Surrogate-model predictions

Within ML-estimated HSE06, the +2 state of Ru(i) in polar orthorhombic HfO2 is found to have an energy barrier for diffusion (excluding formation) of 3.26 eV.

Within surrogate HSE06, the Ti-on-Si substitution directly beside the Se-on-C substitution in 4H-SiC is found to have a binding energy of the pair in charge state +1 of 1.36 eV.

C on the O sublattice with one Br atom in place of a host O atom as its nearest neighbour in θ-Al2O3 was studied in ML-HSE06, where its energy released by the reaction Br_O(+1) + C_O(-2) → Br_O–C_O(-1) equals 2.03 eV.